Estimates for ideal, clean interfaces

La₂Hf₂O₇(110) [Fd3̄m] covered by CuCl(110) [F4̄3m] was studied in ML-predicted r²SCAN+rVV10, where its work of separation equals 0.6 J/m².

PtCoO₂(112̄0) [R3̄m] covered by TaC(100) [Fm3̄m] was studied in ML-predicted r²SCAN+rVV10, where its work of separation equals 2.2 J/m².